Hf27Sb34Se39 glass (at.%); ML-r2SCAN+rVV10 (remark: a learned potential made the glass); mean coordination number (MCN) 4.9
Al41Si13B22H24 glass (at.%, mass density 2.093 g cm⁻³); ML-r2SCAN+rVV10 (remark: a learned potential made the glass; the potential biases the coordination); mean coordination number (MCN) 5.1
Bi95N5 glass (at.%, mass density 2.344 g cm⁻³); ML-r2SCAN+rVV10 (remark: a learned potential made the glass; the potential biases the coordination); mean coordination number (MCN) 3.3
B49N44Si7 glass (mass density 2.225 g cm⁻³); ML-r2SCAN+rVV10 (remark: a learned potential made the glass; the potential biases the coordination); mean coordination number (MCN) 3.2
N65B18Si17 glass; ML-r²SCAN (remark: a learned potential made the glass); mean coordination number (MCN) 4.6
Ge30As53Te17 glass (at.%); ML-r2SCAN+rVV10 (remark: a learned potential made the glass); mean coordination number (MCN) 3.1
Co45Al27W17Zr11 glass (at.%); ML-r²SCAN (remark: a learned potential made the glass); mean coordination number (MCN) 12.4
Hf65Ba35 glass (at.%); ML-r²SCAN (remark: a learned potential made the glass); mean coordination number (MCN) 11.2
Ba22Sb31Te26Se21 glass (at.%); ML-r2SCAN+rVV10 (remark: a learned potential made the glass); mean coordination number (MCN) 3.8
amorphous Co29H39C32 at 1.384 g/cm³; ML-r2SCAN+rVV10 (remark: a learned potential made the glass; the potential biases the coordination); mean coordination number (MCN) 5.3
Ni88Zr5B7 glass (at.%); ML-r²SCAN (remark: a learned potential made the glass); mean coordination number (MCN) 12.1
Zn15Te39Se46 glass (at.%); ML-r2SCAN+rVV10 (remark: a learned potential made the glass); mean coordination number (MCN) 2.6
Mo65Al20Co15 glass (at.%); ML-r²SCAN (remark: a learned potential made the glass); mean coordination number (MCN) 12.7
Si15B27C50O8 glass (at.%, mass density 2.711 g cm⁻³); ML-r2SCAN+rVV10 (remark: a learned potential made the glass; the potential biases the coordination); mean coordination number (MCN) 3.6
Ti70La9O5H16 glass (at.%, mass density 2.529 g cm⁻³); ML-r2SCAN+rVV10 (remark: a learned potential made the glass; the potential biases the coordination); mean coordination number (MCN) 8.6
Ga24Te23Se25S28 glass (at.%); ML-r2SCAN+rVV10 (remark: a learned potential made the glass); mean coordination number (MCN) 2.7